The numbers that follow are not calculations or measurements: all are machine-learned estimates of what the specified method would give. Some random noise has been added.

The binding energy (separated minus paired, all defects neutral) for substitutional Y on the Sc site immediately neighbouring an empty Sc lattice site in bixbyite Sc2O3, according to surrogate HSE06, is -0.3 eV.
Property: neutral-pair binding energy; system: the nearest-neighbour configuration of interstitial Fe and substitutional As on the Zn site in ZnTe; surrogate HSE06 value: 1.7 eV.
Turning to a single Zn interstitial paired with the Co_i defect at nearest-neighbour distance in bulk 2H-MoS2, the surrogate HSE06 defect-pair binding energy (all species neutral, positive for attraction) amounts to about 1.2 eV.
The surrogate r2SCAN+rVV10 functional places the relaxed film-substrate work of separation for an interface holding Mn at an areal density of 6.1 nm^-2 between TiN(001) and NiGe(111) (MnP structure) (remark: this method has passed no lab check, and failed one on pairs that react) at 3.0 J/m².
We report the surrogate HSE06 defect-pair binding energy (all species neutral, positive for attraction) for the Co interstitial immediately neighbouring the Te_Ge substitutional defect in germanium as 0.9 eV.
As for the first-neighbour pair formed by the N_i defect and Sb at a site normally held by As in zinc-blende AlAs, the pair binding energy (neutral charge states, negative if unbound) with surrogate HSE06 comes out at 0.48 eV.
Based on surrogate HSE06, the defect binding energy (pair and separate parts all uncharged, positive means bound) for a pair of adjacent defects in silicon comprising interstitial Ni and a single Ru interstitial is estimated at 1.1 eV.
At the surrogate HSE06 level, the pair binding energy (energy of the isolated neutral defects minus that of the neutral pair) for the nearest-neighbour configuration of Ag occupying one W site and the W monovacancy in monolayer WSe2 is 0.54 eV.
We report the surrogate HSE06 binding energy (separated minus paired, all defects neutral) for the Hf interstitial next to one N atom in an interstitial position in bulk hexagonal BN as 5.11 eV.
Within surrogate HSE06, the pair stabilization energy (energy saved by combining two neutral defects into a neutral complex) for interstitial O and the Cr interstitial side by side in bulk 2H-WSe2 comes to 1.6 eV.
In the case of Ti(0001) in contact with ScN(001) (rock salt structure) across an interface containing an amount of B equivalent to 0.40 ML (remark: not checked against measurements), the interfacial work of separation from surrogate r2SCAN is 2.67 J/m2.
The surrogate HSE06 prediction for the binding energy (drop in energy from two distant neutral defects to one neutral pair) of SiGe (F-43m) with Co occupying one Ge site sitting right next to a single Ru interstitial is about 2.0 eV.
Note on C substituting for Si at the interface between GdSi and SiGe(001) (remark: an idealized interface): bulk-to-interface segregation energy with surrogate r2SCAN is about -2.94 eV.
The value we adopt for the surrogate r2SCAN interfacial dopant segregation energy of F at an interstitial site where Yb3Ge5 (AlB2 type with ordered vacancies) meets Ge(111) (remark: an idealized interface) is -2.1 eV.
If surrogate r2SCAN+rVV10 is used for the Au(111)/WO3(001) (monoclinic tungsten trioxide structure) interface with 0.13 ML of F (remark: this method failed a lab check: a work of adhesion's change between two substrates), the resulting relaxed separation work is about 0.7 J/m².
Within the surrogate HSE06 approximation, the binding energy (energy released when two neutral defects form a neutral pair) for SiGe, ordered as zinc blende (the real alloy is random) with C substituting for Ge sitting right next to W occupying one Ge site takes the value 0.51 eV.
As for the Cr interstitial trapped by a vacancy with four Al on neighbouring lattice sites in Ge, the neutral-interstitial binding energy with surrogate HSE06 comes out at 2.33 eV.
The pair stabilization energy (energy saved by combining two neutral defects into a neutral complex) obtained with surrogate HSE06 for a single Cl interstitial paired with the Se-on-S substitution at nearest-neighbour distance in bulk 2H-MoS2 is 0.26 eV.
